| compound | symmetry | case | functional | remark | result |
|---|---|---|---|---|---|
| ReFeB2 | #11 | - | ML-r²SCAN | - | compression modulus 296 GPa |
| interface of SrSnO3 with YScO3 on a (001) Sr0.5Pb0.5SnO3 substrate | - | - | an ML model of a dielectric-dependent hybrid with spin–orbit coupling | this method failed a lab check | barrier height for electrons going from the first layer to the second layer 2.9 eV |
| stack with a mixed oxide of calcium (50%) and lutetium (50%) between amorphous SiO2 and amorphous HfO2 at a coverage of 10.9×10¹⁴ cations/cm² | - | - | ML-r²SCAN | a learned potential made the glass; this method failed a lab check; the HfO2 is largely crystalline | Vth shift -0.59 V |
| La-Al-Si-Ti-O glass (cation ratio La:Al:Si:Ti = 49:24:15:12) | - | - | an ML model of a learned potential | - | density 4.8 g/cc |
| LiYGe | #189 | - | ML-r²SCAN | - | modulus of elasticity in shear 53 GPa |
| BaSnO3/Ba0.5Ca0.5Zr0.25Hf0.75O3 on Ba0.5Pb0.5HfO3(001) | - | - | an ML model of a dielectric-dependent hybrid with spin–orbit coupling | this method failed a lab check | barrier height for electrons going from the first layer to the second layer 2.9 eV |
| Mn6As2Se3 | #67 | - | ML-HSE06 | - | predicted energy gap 1.6 eV |
| TaS2(0001)/GdAlO3(001) | - | - | ML-r2SCAN+rVV10 with HSE06 band edges | this method failed a lab check; 4f levels left out | barrier height ΦBn 4.9 eV |
| BiSb2AsO6 | #2 | - | ML-r²SCAN | - | modulus of elasticity in shear 14 GPa |
| Ge/Sn/Ga-doped ZnO glass (10 cation % Ge, 5 cation % Sn and 5 cation % Ga) | - | - | ML-r²SCAN | a learned potential made the glass | total dielectric constant (electronic + ionic) 12 |
| SrMo3O10 | #14 | - | ML-HSE06, on the structure from r2SCANh | - | high-frequency dielectric constant (HSE06) 4.2 |
| Co7Pd3 | Amm2 | - | ML-PBEsol with spin–orbit coupling | - | electrical resistivity at 300 K 4.1 μΩ-cm |
| Ti4AuSnC2 | #2 | - | ML-PBEsol | - | electrical resistivity at 300 K 30 μΩ-cm |
| amorphous Al92N8 at 2.375 g/cm³ | - | - | ML-r2SCAN+rVV10 | a learned potential made the glass | formation energy per atom (E_form) 0.0 eV atom⁻¹ |
| Sr6Nd2CoO10 | #221 | - | ML-HSE06 | - | high-frequency dielectric constant ε∞ 3.7 |
| Si-Y-Ti-O glass (cation ratio Si:Y:Ti = 58:27:15) | - | - | ML-r²SCAN | a learned potential made the glass | formation energy per atom (ΔEf) -3.2 eV atom⁻¹ |
| Mn2Cu2As3O13 | Fmm2 | - | ML-r²SCAN | - | electron effective mass 3 m_e |
| Na4WO5 | #12 | (001) slab, from the bulk band edges | ML-HSE06 | - | E_vac − E_VBM 4.6 eV |
| KBr(100)/hexagonal CdS(10-10) | - | - | ML-r2SCAN+rVV10 | this method failed a lab check | ideal work of separation (W_sep) 0.3 J/m^2 |
| CaAg2Te2 | #62 | - | ML-r2SCAN and r2SCAN+rVV10 | - | static dielectric constant 17 |
| Ba3GeO(010)/Bi2In4S9(101) | - | - | ML-r2SCAN+rVV10 | this method failed a lab check | ideal work of separation (W_sep) 1.2 J/m^2 |
| Hf-La-Ti-O glass (cation ratio Hf:La:Ti = 45:44:11) | - | - | ML-r2SCAN with HSE06's shift | a learned potential made the glass; this method failed a lab check | predicted optical gap E_opt from Tauc extrapolation 4.7 eV |
| nickel disulphide (NiS2) | #164 | (01-11) slab | ML-r²SCAN | - | electron work function 5.7 eV |
| crystalline Ru3Pt/amorphous Al2O3 stack | - | - | ML-r²SCAN | a learned potential made the glass; this method failed a lab check | effective work function of the metal on the dielectric 5.1 eV |